Estimates from a network trained on simulations for real and hypothetical materials (not simulated directly).

Compound; Symmetry; Method; Universal anisotropy index A^U
Ho1 Rh2 Si2; I4/mmm; ML-DFT (r2SCAN); 0.20